Estimated by a model fitted to DFT

| Crystal | Method | Remark | Work of separation [J/m²] |
|---|---|---|---|
| I4/mcm Ta2Ni(110) on Pnma ScAlO3(110) | surrogate r2SCAN+rVV10 | this method failed a lab check: work of separation | 3.1 |
| Fm-3m LaS(100) on P21/m Pt6Si5(001) | surrogate r2SCAN+rVV10 | - | 2.1 |
| monoclinic Sr$_2$Ru$_3$O$_{10}$ (100)/cubic TaIr$_3$ (110) junction | surrogate r2SCAN+rVV10 | - | 3.4 |
| α-Th (110)/tetragonal TiAl$_3$ (101) junction | surrogate r2SCAN+rVV10 | - | 2.7 |
| orthorhombic CoGe$_2$ (110)/hexagonal SrP (10$\bar{1}$0) junction | surrogate r2SCAN+rVV10 | this method failed a lab check: work of separation | 1.7 |
| Pm-3m CoGa(110) on Pbcm CaNb2O4(100) | surrogate r2SCAN+rVV10 | this method failed a lab check: work of separation | 1.7 |
| F-43m YPtSb(100) on P21/c TaON(11-1) | surrogate r2SCAN+rVV10 | - | 1.3 |
| B2 NdZn (111)/fluorite-type PtIn$_2$ (111) junction | surrogate r2SCAN+rVV10 | - | 2.3 |
| cubic GaN (100)/cubic LaP (100) junction | surrogate r2SCAN+rVV10 | - | 3.3 |
| Cmcm HfTe5(010) on P63/mmc Ti2AlN(0001) | surrogate r2SCAN+rVV10 | - | 2.2 |
| cubic ScPt$_3$ (100)/face-centered cubic Pd (111) junction | surrogate r2SCAN+rVV10 | - | 4.2 |
| tetragonal MgSiAs$_2$ (100)/monoclinic SrBi$_2$O$_4$ (100) junction | surrogate r2SCAN+rVV10 | - | 0.6 |
| P6222 TaGe2(0001) on P6/mmm LaGa2(0001) | surrogate r2SCAN+rVV10 | - | 2.7 |
| orthorhombic Nb$_5$B$_6$ (010)/orthorhombic AlGaN$_2$ (010) [wurtzite (10-10)] junction | surrogate r2SCAN+rVV10 | this method failed a lab check: work of separation | 3.1 |
| tetragonal ZrH$_2$ (101)/face-centered cubic Au (110) junction | surrogate r2SCAN+rVV10 | - | 2.5 |
| Fm-3m YH2(110) on P-31m PbSb2O6(10-12) | surrogate r2SCAN+rVV10 | this method failed a lab check: work of separation | 3.1 |